# Machine-learning estimates for known or invented materials

a film of amorphous SnxSi1−xO2 (x = 0.7) on 4H-SiC was studied in ML-r2SCAN with hybrid band edges (remark: a learned potential made the glass; this method failed a lab check), where its electron barrier equals -1.26 eV.